Rough figures, taken from calculations and perturbed at random

## wurtzite GaN (P63mc), Al on Ga's site next to Li on Ga's site
approximate hybrid DFT (HSE06) results
Eb (neutral defects, energy released on pairing): 0.11 eV